Machine-learned estimates follow: all values approximate what the named method would give, and none is a calculation or measurement. Some random noise has been added.

The estimated DFT-HSE06 number for the Eb (neutral defects, positive means attraction) of a Ga–Nb defect pair (Ga_Si–Nb_i) in silicon is 1.51 eV.
The estimated DFT-HSE06 number for the pair binding energy (neutral pair from neutral constituents, energy cost of separating the pair) of interstitial Ti complexed with interstitial vanadium in Ge is 1.8 eV.
Going by estimated DFT-HSE06, the total neutral-cluster binding energy for a complex of one vacancy and three Al and one N on adjoining lattice sites in diamond-cubic Ge (Fd-3m) should be about 3.2 eV.
Evaluating the Eb (isolated defects minus complex) for neutral pair from neutral constituents for the Re(Si)-Fe(i) associate in Si with estimated DFT-HSE06 gives 2.3 eV.
The estimated DFT-HSE06 functional places the binding energy (positive if they attract) (between neutral defects) for Nb on Ge's site next to Sr on Ge's site in diamond-cubic Ge (Fd-3m) at about 2.84 eV.
In the case of the Taᵢ-W_Si complex in silicon, the binding energy (positive if they attract) (between neutral defects) from estimated DFT-HSE06 is 2.2 eV.
When O_Ge-Mg_Si in zinc-blende Si₀.₅Ge₀.₅ (alloy in an ordered configuration) is treated with estimated DFT-HSE06, the E_b for neutral pair from neutral constituents (> 0 is attractive) is 2.5 eV.
For interstitial F next to interstitial Zn in zinc-blende SiGe (F-43m, an ordered alloy), estimated DFT-HSE06 gives the complex binding energy for neutral defects (energy released on pairing) as about 0.7 eV.
Density functional theory with estimated DFT-HSE06 puts the complex binding energy for neutral pair from neutral constituents (> 0 is attractive) for the Cu_Si-Mn_i associate in zinc-blende Si0.5Ge0.5 (No. 216, ordered alloy phase) at 1.83 eV.
Within the estimated DFT-HSE06 approximation, the pairing energy for neutral pair from neutral constituents (> 0 is attractive) for Ga on Ge's site next to Ni on Ge's site in diamond-cubic Ge (Fd-3m) takes the value 0.0 eV.
